trigonal Cs3Am(PO4)2 (P-3m1) was studied in ML-r2SCAN, where its electron mass m* in the basal (ab) plane equals 16 mₑ. Na2CdSe2 (I4/mmm) was studied in ML-r2SCAN+rVV10, where its electron mass m* in the basal (ab) plane equals 0.25 mₑ.